Task: estimate the ML-DFT (r2SCAN) result for CaRhGe [P21/c, monoclinic].
Answer: estimated band gap 0.00 eV